Estimated by a model fitted to DFT

Crystal	Theory	Remark	W_sep [J/m^2]
cubic AgBr(100) on monoclinic Al₂O₃(100)	ML-predicted r²SCAN+rVV10	-	0.43
tetragonal WSi₂(001) on cubic PbS(100)	ML-predicted r²SCAN+rVV10	this method failed a lab check: work of separation	1.22
P-6m2 NbN(10-12) on Cmcm Nb2B3(010)	ML-predicted r²SCAN+rVV10	-	3.84
cubic SiC₂N₄(100) on trigonal CdAs₂O₆(101̄0)	ML-predicted r²SCAN+rVV10	-	1.53